Approximate values from a learned model for materials that may not exist.

When Ge₄C₂Bi in R3̄m, No. 166 is calculated with ML-DFT-r2SCAN, the plasma frequency is 4.36 eV.

When Ta5NbRu4 in C2/m is calculated with ML-DFT-r2SCAN, the plasma frequency is 3.82 eV.

We ran ML-DFT-r2SCAN on MgPd₅Ga₂ in I4/mmm, No. 139 and found that its plasma frequency is 5.04 eV.

We ran ML-DFT-r2SCAN on Y₂AuAg₃Ga₄ in P4̄m2, No. 115 and found that its plasma frequency is 5.62 eV.

When MoMg₂AlN in P4/mmm, No. 123 is calculated with ML-DFT-r2SCAN, the plasma frequency is 4.14 eV.

When Nb3V20Sb2Mo2N3 in P4/mmm is calculated with ML-DFT-r2SCAN, the plasma frequency is 2.66 eV.

We ran ML-DFT-r2SCAN on SrRuGa3 in C2/m and found that its plasma frequency is 2.50 eV.

We ran ML-DFT-r2SCAN on ZrPd6Te in P4/mmm and found that its plasma frequency is 3.55 eV.

We ran ML-DFT-r2SCAN on W2CoPd8 in C2/m and found that its plasma frequency is 2.76 eV.

We ran ML-DFT-r2SCAN on La4Al3 in P6/mmm and found that its plasma frequency is 3.39 eV.

When La₆InBi₃C₄O₅ in Cmcm, No. 63 is calculated with ML-r2SCAN+rVV10, the plasma frequency is 2.83 eV.

We ran ML-DFT-r2SCAN on Cu₉Al₃Sn in P4̄3m, No. 215 and found that its plasma frequency is 3.89 eV.